Approximate values from a learned model for known or invented materials (not calculations):

When MoSe3 (space group P21/c) is calculated with ML-HSE06, the high-frequency dielectric constant is 9.9.
When amorphous In63Si25Ga12 oxide is calculated with ML-r2SCAN+rVV10 (remark: a learned potential made the glass), the elastic modulus is 96 GPa.
We ran ML-r2SCAN+rVV10 on bilayer NaTaCl6 (remark: this method failed a lab check) and found that its work of adhesion (W_ad) is 0.217 J/m2.
When Cs2Zn3F8 (space group Cmmm) is calculated with ML-r²SCAN, the formation energy from the elements is -2.72 eV atom⁻¹.
When CaSnO2(C2O4) (space group Cmmm) is calculated with ML-r²SCAN, the B_0 is 60 GPa.
We ran ML-r²SCAN on AlN(0001) contacted by TiNi2Ga and found that its interfacial energy is 2.12 J/m2.
We ran ML-r2SCAN+rVV10 on Fe(110) on LaGaO3(100) (orthorhombic perovskite structure) (remark: this method failed a lab check) and found that its separation work is 2.01 J/m2.
We ran ML-r²SCAN on CaAg2SnS4 (space group I222) and found that its B_0 is 38.6 GPa.
We ran ML-HSE06, on the structure from r2SCAN+U on Gd2Mo3O12 (space group Pbcn) and found that its high-frequency dielectric constant is 2.80.
We ran ML-r²SCAN on SrInNbO5 (space group C2/c) (at 300 K) and found that its monoisotopic lattice thermal conductivity is 2.18 W/(m·K).
When a neutral missing antimony atom in ordered Sb2Se1.5Te1.5 (space group Pmc21) (Sb-rich) is calculated with ML-r2SCAN+rVV10, the formation energy is 1.44 eV.
When amorphous Ta0.42Si0.42Hf0.16O2.21 is calculated with ML-r2SCAN+rVV10 (remark: a learned potential made the glass), the energy of formation is -3.08 eV atom⁻¹.
When amorphous Al71In11Te18 is calculated with ML-r2SCAN+rVV10 (remark: a learned potential made the glass), the energy of formation is -0.02 eV atom⁻¹.
When the β-AlxIn1−xGaO3 (x = 0.75)/β-(AlxGa1−x)2O3 (x = 0.625) interface (substrate: β-Al0.5In0.25Ga1.25O3(010)) is calculated with an ML model of a dielectric-dependent hybrid with spin–orbit coupling (remark: this method failed a lab check), the conduction band offset (β-Al1.25Ga0.75O3 relative to β-Al0.75In0.25GaO3) is 0.75 eV.
We ran ML-r2SCAN+rVV10 on amorphous Ge33La9S21Se37 (remark: a learned potential made the glass) and found that its elastic modulus is 26.7 GPa.
We ran ML-r2SCAN+rVV10 on CuAu(101) on SrHfO3(001) (orthorhombic perovskite structure) (remark: this method failed a lab check) and found that its separation work is 1.09 J/m2.
We ran ML-r²SCAN on La9Hf3Nb3Ir4O17 (space group Cmce) and found that its B_0 is 159 GPa.
We ran ML-r²SCAN on the (10-10) surface of Ti2InC (space group P63/mmc) and found that its surface energy per unit area is 1.90 J/m2.
We ran ML-r²SCAN on the (10-12) SrTa4O11 surface (space group P3221) (from the bulk band edges) and found that its VBM depth below vacuum is 7.46 eV.
We ran ML-r²SCAN on a neutral Ba vacancy in Ba6MgZr(BO3)6 (space group R-3) (Ba-rich) and found that its formation energy is 9.97 eV.
We ran ML-r2SCAN+rVV10 on amorphous Hf0.28Zr0.29Ga0.24Sn0.19O1.88 (remark: a learned potential made the glass) and found that its gravimetric density is 6.80 g/cm³.
When RuAl(110) on Li2CO3(001) (zabuyelite structure) is calculated with ML-r2SCAN+rVV10 (remark: this method failed a lab check), the separation work is 0.42 J/m2.
When PbSnO4 (space group Cmc21) is calculated with ML-HSE06, the predicted band gap is 1.54 eV.
We ran ML-r2SCAN+U on Mg2OF3 (space group Cmcm) and found that its conduction-band effective mass is 2.18 m0.